Properties predicted by machine learning (not calculations).

ML-r²SCAN+U run on Cr6Ni5O24Sb6 [R3, No. 146] finished: Young's modulus E = 164 GPa